Machine-learning estimates, not calculations

- ferroelectric orthorhombic HfO2, vacant O site in the first coordination shell of W substituting for Hf: ML-predicted HSE06 binding energy (positive if they attract) (W_Hf(+2) + v_O(+2) → W_Hf–v_O(+4)) -0.22 eV
- θ-Al2O3, Mg at a site normally held by Al as a nearest neighbour of the Nb-on-Al substitution: ML-HSE06 (remark: shallow levels aren't counted) +1/0 thermodynamic level below the CBM 2.87 eV
- Ga2O3 (C2/m), W interstitial, q = +1, β-phase: ML-HSE06 hopping barrier for long-range diffusion 0.99 eV
- litharge-type SnO, complex of one Zr atom in place of a host Sn atom and substitutional Sr on the Sn site at nearest-neighbour separation: ML-predicted HSE06 binding energy (positive if they attract) (Fermi level at mid-gap) -0.01 eV
- SiC, Ta(i) in the 0 charge state, 3C: ML-predicted r2SCAN diffusion barrier 1.53 eV
- In2O3, B atom at an interstitial site in charge state -1, bixbyite: ML-predicted r2SCAN rate-limiting migration barrier 1.93 eV
- silicon, C on Si's site next to P on Si's site: ML-predicted HSE06 binding energy (positive if they attract) (C_Si(0) + P_Si(+1) + 2 e⁻ → C_Si–P_Si(-1)) 0.17 eV
- monoclinic ZrO2 (P21/c), S on the O sublattice next to substitutional Mo on the Zr site: surrogate HSE06 fixed-charge binding energy for Mo_Zr(+2) + S_O(+2) → Mo_Zr–S_O(+4) -0.56 eV
- alpha-quartz SiO2, interstitial Cu next to interstitial H: surrogate HSE06 (remark: shallow levels aren't counted) 0/-2 ionization level above the VBM 7.19 eV
- alpha-GaN, complex of the N vacancy and a vacancy on the N site: surrogate HSE06 binding energy in the neutral charge state 1.07 eV
- hexagonal La2O3 (P-3m1), first-neighbour pair formed by a vacancy left by a missing O atom and a single Cr interstitial: surrogate HSE06 (remark: shallow levels aren't counted) +2/+1 thermodynamic level (from VBM) 3.6 eV
- zinc-blende BAs, diffusing Be interstitials carrying total charge +2: ML-r2SCAN energy barrier for diffusion (excluding formation) 1.09 eV